Estimated by a model fitted to DFT

Formula & Case & Method & Migration barrier [eV] \\
\hline
4H-SiC & migration of the Li$_{C}$–V$_{C}$ pair, singly positive & ML-estimated DFT (r2SCAN) & 4.42 \\